| Crystal | Functional | Remark | Density [g/cc] |
|---|---|---|---|
| a-Ni88B12 (at.%) | ML-r2SCAN | a learned potential made the glass | 8.70 |
| melt-quenched amorphous Ge46Sb19Se14S21 (at.%) | ML-r2SCAN+rVV10 | a learned potential made the glass | 4.74 |
| amorphous Ge24Se43Sr33 | ML-r2SCAN+rVV10 | a learned potential made the glass | 4.59 |
| melt-quenched amorphous In2O3–SnO2–WO3 (47.1 mol% In2O3, 36.8 mol% SnO2, 16.2 mol% WO3) | ML-r2SCAN+rVV10 | a learned potential made the glass | 6.86 |
| melt-quenched amorphous Sn7Ge9Te41Se43 (at.%) | ML-r2SCAN+rVV10 | a learned potential made the glass | 5.07 |
| amorphous Co52Ta27Zr21 | ML-r2SCAN | a learned potential made the glass | 10.92 |
| melt-quenched amorphous ZrO2–BaO–La2O3 (53.2 mol% ZrO2, 40.4 mol% BaO, 6.4 mol% La2O3) | ML-r2SCAN+rVV10 | a learned potential made the glass | 5.39 |
| melt-quenched amorphous Si0.4Y0.28Al0.25B0.07O0.7N0.67 | ML-r2SCAN+rVV10 | a learned potential made the glass | 3.65 |
| a-Ta82Ga11B7 (at.%) | ML-r2SCAN | a learned potential made the glass | 15.10 |
| melt-quenched amorphous SiO2–TiO2–Na2O (83.1 mol% SiO2, 14.4 mol% TiO2, 2.6 mol% Na2O) | ML-r2SCAN+rVV10 | a learned potential made the glass | 2.36 |
| melt-quenched amorphous SnO2–GeO2–ZnO (64 mol% SnO2, 20 mol% GeO2, 16 mol% ZnO) | ML-r2SCAN+rVV10 | a learned potential made the glass | 6.05 |
| melt-quenched amorphous SiO2–Al2O3–B2O3 (76.5 mol% SiO2, 17.9 mol% Al2O3, 5.6 mol% B2O3) | ML-r2SCAN+rVV10 | a learned potential made the glass | 2.32 |
| a-Co73Zr18B9 (at.%) | ML-r2SCAN | a learned potential made the glass | 8.12 |
| amorphous As26Pb74 | ML-r2SCAN+rVV10 | a learned potential made the glass | 7.95 |
| amorphous Zn52In31Sn17 oxide | ML-r2SCAN+rVV10 | a learned potential made the glass | 6.30 |
| amorphous Si77Ge12Ca11 oxide | ML-r2SCAN+rVV10 | a learned potential made the glass | 2.55 |